orthorhombic Ta2Nb2PdPtS12 (space group Pnma) / ML-r2SCAN+rVV10 / C_abs/V of a small sphere in water (400–700 nm) 10 μm²/μm³
cubic ErRuAl3 (space group Pm-3m) / ML-r2SCAN / C_abs/V of a small sphere in water (400–700 nm) 14 μm²/μm³
BaRhHfC (space group P4/nmm) / ML-r2SCAN / C_abs/V of a small sphere in water (400–700 nm) 19 μm²/μm³
cubic EuNi3C (space group Pm-3m) / ML-r2SCAN / C_abs/V of a small sphere in water (400–700 nm) 17 μm²/μm³
tetragonal In3Cu2SnIr2 (space group P42/mcm) / ML-r2SCAN / C_abs/V of a small sphere in water (400–700 nm) 17 μm²/μm³
tetragonal Ti3RhRu4 (space group P4/mmm) / ML-r2SCAN / C_abs/V of a small sphere in water (400–700 nm) 6.9 μm²/μm³
tetragonal La4Ir7Si6 (space group P-4m2) / ML-r2SCAN / C_abs/V of a small sphere in water (400–700 nm) 12 μm²/μm³
monoclinic Nb8Zr (space group C2/m) / ML-r2SCAN / C_abs/V of a small sphere in water (400–700 nm) 14 μm²/μm³
cubic Nb7Se12 (space group P-43m) / ML-r2SCAN / C_abs/V of a small sphere in water (400–700 nm) 11 μm²/μm³
orthorhombic MnRh4Al3 (space group Pmmm) / ML-r2SCAN / C_abs/V of a small sphere in water (400–700 nm) 16 μm²/μm³
monoclinic Al9Cd3Ag3SnAu2 (space group Cc) / ML-r2SCAN / C_abs/V of a small sphere in water (400–700 nm) 10 μm²/μm³
La6NiAu (space group I4/mmm) / ML-r2SCAN / C_abs/V of a small sphere in water (400–700 nm) 17 μm²/μm³
tetragonal ZrPd2Sb (space group P4/mmm) / ML-r2SCAN / C_abs/V of a small sphere in water (400–700 nm) 12 μm²/μm³
Zr2TaTiFe5Rh3 (space group P4/mmm) / ML-r2SCAN / C_abs/V of a small sphere in water (400–700 nm) 11 μm²/μm³
orthorhombic Y3Hf6InC2N4 (space group Fmmm) / ML-r2SCAN / C_abs/V of a small sphere in water (400–700 nm) 18 μm²/μm³
monoclinic Ba2Pt2Zn (space group C2/c) / ML-r2SCAN / C_abs/V of a small sphere in water (400–700 nm) 19 μm²/μm³
tetragonal Y2Pt3AgZn4 (space group P-4m2) / ML-r2SCAN / C_abs/V of a small sphere in water (400–700 nm) 25 μm²/μm³
tetragonal La2AuCu4Ga3 (space group P-4m2) / ML-r2SCAN / C_abs/V of a small sphere in water (400–700 nm) 26 μm²/μm³
tetragonal NiPt4Au2 (space group I4/mmm) / ML-r2SCAN / C_abs/V of a small sphere in water (400–700 nm) 15 μm²/μm³
orthorhombic LiMgB4 (space group Pmm2) / ML-r2SCAN / C_abs/V of a small sphere in water (400–700 nm) 25 μm²/μm³
cubic Sr4CuSi3O12 (space group Im-3m) / ML-r2SCAN / C_abs/V of a small sphere in water (400–700 nm) 12 μm²/μm³
tetragonal ordered La2Al2.5Ga0.5 (space group P4/mmm) / ML-r2SCAN / C_abs/V of a small sphere in water (400–700 nm) 14 μm²/μm³
orthorhombic SmISi2 (space group Cmcm) / ML-r2SCAN / C_abs/V of a small sphere in water (400–700 nm) 14 μm²/μm³
trigonal Mg7RhAu2 (space group P3m1) / ML-r2SCAN / C_abs/V of a small sphere in water (400–700 nm) 19 μm²/μm³
ScYRuCo (space group F-43m) / ML-r2SCAN / C_abs/V of a small sphere in water (400–700 nm) 16 μm²/μm³
tetragonal Au2InFeTe4 (space group I-4) / ML-r2SCAN+rVV10 / C_abs/V of a small sphere in water (400–700 nm) 12 μm²/μm³
monoclinic Y3Ca4Ga2 (space group C2/m) / ML-r2SCAN / C_abs/V of a small sphere in water (400–700 nm) 31 μm²/μm³
triclinic V2Ga2Fe2SnIr (space group P1) / ML-r2SCAN / C_abs/V of a small sphere in water (400–700 nm) 11 μm²/μm³
monoclinic Sr4Pt3C5 (space group C2/m) / ML-r2SCAN / C_abs/V of a small sphere in water (400–700 nm) 17 μm²/μm³
monoclinic Hf2Zn15PdAu (space group Pm) / ML-r2SCAN / C_abs/V of a small sphere in water (400–700 nm) 11 μm²/μm³
tetragonal SrSc6Pd2 (space group P4/mmm) / ML-r2SCAN / C_abs/V of a small sphere in water (400–700 nm) 27 μm²/μm³
orthorhombic W2NbRh (space group Ama2) / ML-r2SCAN / C_abs/V of a small sphere in water (400–700 nm) 8.7 μm²/μm³